Machine-learning estimates, not calculations

A vacancy on the gallium site beside a Nb_Ga substitution in wurtzite GaN [P63mc] was studied in surrogate HSE06 (remark: shallow levels aren't counted), where its transition level above valence band (+1/0) equals 1 eV.
Within estimated HSE06, Sn on the Y sublattice next to one B atom in place of a host Y atom in cubic Y2O3 (remark: shallow levels aren't counted) is found to have a +2/+1 ionization level above the VBM of 0.82 eV.
N migration by the interstitial mechanism in SiC [F-43m] (3C, charge -2) was studied in ML-predicted HSE06, where its migration enthalpy equals 2.29 eV.
A complex of a N atom occupying a S site and Y in place of one Mo atom in bulk 2H-MoS2 was studied in estimated HSE06, where its binding energy (positive if they attract) (N_S(-1) + Y_Mo(-2) → N_S–Y_Mo(-3)) equals -0.55 eV.
The Cl_i-Co_i pair in bixbyite Sc2O3 was studied in ML-predicted HSE06, where its binding energy (positive if they attract) (between neutral defects) equals 1.56 eV.
A nearest-neighbor pair of a lithium atom at an interstitial site and tantalum substituting for hafnium in m-HfO2 was studied in estimated HSE06, where its fixed-charge binding energy (q = +2) equals -0.13 eV.
The nearest-neighbour configuration of Ni at an interstitial site and substitutional Ag on the Si site in diamond cubic Si [Fd-3m] was studied in ML-predicted HSE06 (remark: shallow levels aren't counted), where its position of the +1/0 level above the VBM equals 0.2 eV.
Within estimated HSE06, the Cu_i-O_i complex in β-Ga2O3 is found to have a binding energy (positive if they attract) (Fermi level at the conduction band's bottom) of 1.42 eV.
Within surrogate HSE06, the nearest-neighbour pair of P substituting for Ga and Mg on the Ga sublattice in zinc-blende GaAs [F-43m] (remark: shallow levels aren't counted) is found to have a (+1/0) level measured from the valence band maximum of 1.1 eV.
The Br-on-O substitution in the first coordination shell of an extra Cr atom between lattice sites in rutile TiO2 was studied in ML-HSE06 (remark: shallow levels aren't counted), where its transition level above valence band (+6/+4) equals 0.33 eV.
Within estimated HSE06, a complex of a vacant Zr site and an extra, interstitial O atom in Hf0.5Zr0.5O2 in hafnia's polar orthorhombic form, with Hf and Zr in alternate (001) planes is found to have a binding energy (positive if they attract) (between neutral defects) of 2.2 eV.
Mo in interstitial configuration with charge +2 in diamond was studied in estimated r2SCAN, where its migration energy equals 2.63 eV.
The first-neighbour pair formed by the Cu interstitial and an extra Cl atom between lattice sites in cubic BN was studied in surrogate HSE06 (remark: shallow levels aren't counted), where its 0/-1 charge-state transition energy above the VBM equals 5.47 eV.
Within ML-HSE06, substitutional Cd on the La sublattice paired with Sb on the La site in hexagonal La2O3 [P-3m1] (remark: shallow levels aren't counted) is found to have a ε(-1/-3) referenced to the valence band edge of 4.28 eV.
The Cl_Te-Be_i complex in zinc-blende CdTe was studied in ML-HSE06, where its energy gain upon Cl_Te(+1) + Be_i(+2) → Cl_Te–Be_i(+3) equals -0.5 eV.
Vacancy-mediated lutetium diffusion in YOF [R-3m] (rhombohedral, on Y's site, paired with a vacancy of Y, charge -3) was studied in ML-r2SCAN, where its rate-limiting migration barrier equals 3.18 eV.